compound & symmetry & theory & bulk modulus B_0 [GPa] \\
\hline
MnTi(AsS₄)₂ & P1 & ML-r2SCAN+U & 20 \\